# Surrogate-model predictions for materials that may not exist (not simulated directly)

The (103) face of BaIn<sub>6</sub>Ge<sub>2</sub> (space group P4/mmm) was studied in ML-r²SCAN, where its surface formation energy equals 0.4 J/m².